Machine-learning estimates, not calculations

[ML-predicted HSE06] HfO2 (space group Pca21), Fe on Hf's site next to Ta on Hf's site (remark: shallow levels aren't counted): trap level E_t − E_v (0/-1) = 3.16 eV
[ML-estimated HSE06] C (space group No. 227), interstitial Cl atom next to a substitutional Br dopant (remark: shallow levels aren't counted): trap level E_t − E_v (0/-1) = 4.56 eV